## non-crystalline Se0.37S0.36Sb0.23Te0.04
ML-r²SCAN+rVV10 results
remark: a learned potential made the glass
formation energy: -0.04 eV/atom

## Ce3Ge2Si in #63
ML-HSE06 hybrid DFT results
estimated band gap: 0.00 eV

## non-crystalline Ta0.82Zr0.13Al0.05Ox
ML-r2SCAN meta-GGA results
remark: a learned potential made the glass
static dielectric constant: 18.5

## LaZn2H7 in #92
ML-r2SCAN meta-GGA results
electronic permittivity: 5.62

## ordered Hf0.5Ti0.5RhBi in #6, at a temperature of 300 K
ML-r2SCAN meta-GGA results
isotopically pure lattice thermal conductivity: 8.2 W/(m K)

## rhombohedral Ba2NF(10-14) on orthorhombic GeAsSe(001)
ML-r²SCAN+rVV10 with HSE06 band edges results
valence offset (film less substrate): 1.12 eV

## Ba3Zr2S7(110) surface in #62
ML-r²SCAN+D4 results
ionization potential: 5.21 eV

## hexagonal Mn5Ge3(0001)/tetragonal InGaAs2(112) [zincblende (110)]
ML-r²SCAN+rVV10 with HSE06 band edges results
remark: this method failed a lab check
electron barrier: 0.08 eV